La3Mg2Zn (space group P4/mmm)
functional: ML-r2SCAN meta-GGA
stiffness matrix element C12: 31 GPa